Properties predicted by machine learning (not calculations)

We ran ML-HSE06 on melt-quenched amorphous Ta0.14Ge0.15S0.71 (remark: a learned potential made the glass) and found that its estimated gap without tail states is 2.69 eV.

When melt-quenched amorphous Mg0.54Si0.46O1.46 is calculated with ML-HSE06 (remark: a learned potential made the glass), the estimated gap with tail states is 5.34 eV.

When melt-quenched amorphous Ge0.13Si0.07As0.08Se0.72 is calculated with ML-HSE06 (remark: a learned potential made the glass), the estimated gap without tail states is 2.43 eV.

We ran ML-r²SCAN on melt-quenched amorphous Mg0.6Si0.33Ta0.07O1.44 (remark: a learned potential made the glass) and found that its estimated gap with tail states is 4.17 eV.

When melt-quenched amorphous Mg0.55La0.27Ge0.18O1.31 is calculated with ML-HSE06 (remark: a learned potential made the glass), the estimated gap with tail states is 4.80 eV.

We ran ML-HSE06 on melt-quenched amorphous Si0.42Al0.32La0.26O1.71 (remark: a learned potential made the glass) and found that its estimated gap with tail states is 5.65 eV.

We ran ML-r²SCAN on melt-quenched amorphous tantalum silicon yttrium oxynitride (Si/(Ta+Si+Y) = 0.47, Y/(Ta+Si+Y) = 0.05, N/(N+O) = 0.36) (remark: a learned potential made the glass) and found that its estimated gap with tail states is 2.45 eV.

We ran ML-r²SCAN on melt-quenched amorphous Al0.4Si0.37Ta0.16Sc0.07O1.85 (remark: a learned potential made the glass) and found that its estimated gap with tail states is 3.96 eV.